crystal, space group, system, theory, remark, defect formation energy at the valence band maximum (q = +2) [eV]
ZrCr2O8, C2/c, "interstitial oxygen, in the growth limit that most favours this defect", ML-r2SCAN with HSE06 band edges, further charges may be stable, -0.27
GaAl3N4, Pmn2_1, "nitrogen vacancy defect, in the growth limit that most favours this defect", ML-r2SCAN with HSE06 band edges, further charges may be stable, -0.38
BaAgTeF, P4/nmm, "Al on Ag's site, in the growth that favours it most", ML-r2SCAN+rVV10 with HSE06 band edges, further charges may be stable, 0.36
Mg4Te3S, R3m, "substitutional nitrogen impurity at the tellurium site, in the growth limit that most favours this defect", ML-r2SCAN+rVV10 with HSE06 band edges, further charges may be stable, 2.54